Q: What does ML-r2SCAN+rVV10 give for BiBrSe (space group No. 62) (T = 300 K)?
A: The lattice thermal conductivity without isotope scattering is 1.1 W/m-K.

Q: What does ML-r2SCAN give for GdIn$_{31}$O$_{48}$ (space group No. 148)?
A: The bulk modulus B is 170 GPa.